Estimated by a model fitted to DFT

surrogate DFT-HSE06 run on bulk 2H-WS2, arsenic diffusing interstitially, +1 charge state finished: migration barrier = 0.91 eV
surrogate DFT-HSE06 run on wurtzite AlN [P63mc], As on N's site next to C on N's site finished: binding energy (positive if they attract) (As_N(+1) + C_N(0) → As_N–C_N(+1)) = 1.39 eV
ML-predicted DFT-HSE06 run on monoclinic HfO2 [P21/c], Li_Hf–W_Hf pair (remark: shallow levels aren't counted) finished: transition level below conduction band (+1/-1) = 4.46 eV
ML-estimated DFT-HSE06 run on 4H-SiC [P63mc], Fe_Si–Na_Si pair finished: binding energy (positive if they attract) (Fe_Si(-1) + Na_Si(-2) → Fe_Si–Na_Si(-3)) = -0.15 eV
estimated DFT-HSE06 run on α-Al2O3, P_O–Cr_i pair finished: binding energy (positive if they attract) (P_O(-1) + Cr_i(-1) → P_O–Cr_i(-2)) = 0.39 eV
ML-DFT-HSE06 run on monoclinic ZrO2 [P21/c], In_Zr–Y_Zr pair finished: binding energy (positive if they attract) (In_Zr(0) + Y_Zr(0) → In_Zr–Y_Zr(0)) = 1.16 eV
surrogate DFT-HSE06 run on cubic Y2O3 [Ia-3], interstitial F next to interstitial Ni finished: binding energy (positive if they attract) (F_i(0) + Ni_i(+2) → F_i–Ni_i(+2)) = 0.59 eV
surrogate DFT-HSE06 run on CuAu-I ordered InGaAs2, Fe_i–O_i pair, alloy in an ordered configuration finished: binding energy (positive if they attract) (Fe_i(+1) + O_i(0) → Fe_i–O_i(+1)) = 0.29 eV
ML-DFT-HSE06 run on β-Ga2O3 [C2/m], Mo on Ga's site next to interstitial O finished: binding energy (positive if they attract) (Mo_Ga(+2) + O_i(+1) → Mo_Ga–O_i(+3)) = -0.04 eV
surrogate DFT-HSE06 run on α-quartz SiO2, Ca_Si–Cu_i pair (remark: shallow levels aren't counted) finished: transition level above valence band (0/-1) = 2.84 eV
estimated DFT-HSE06 run on argutite (GeO2), Ag_Ge–Va_O pair (remark: shallow levels aren't counted) finished: transition level below conduction band (-1/-3) = 0.13 eV
ML-estimated DFT-HSE06 run on wurtzite GaN [P63mc], B_Ga–C_i pair (remark: shallow levels aren't counted) finished: transition level above valence band (0/-1) = 3.11 eV
ML-predicted DFT-HSE06 run on zinc-blende GaAs [F-43m], F on As's site next to S on As's site finished: binding energy (positive if they attract) (F_As(0) + S_As(+1) → F_As–S_As(+1)) = 0.54 eV
ML-estimated DFT-HSE06 run on zincblende ZnTe, cobalt diffusing interstitially, +1 charge state finished: migration barrier = 0.5 eV
ML-estimated DFT-HSE06 run on Si [Fd-3m], Pt migration by the interstitial mechanism, diamond-cubic, charge +1 finished: migration barrier = 0.4 eV
estimated DFT-HSE06 run on wurtzite ZnO, F_O–N_O pair (remark: shallow levels aren't counted) finished: transition level above valence band (+1/0) = 0.9 eV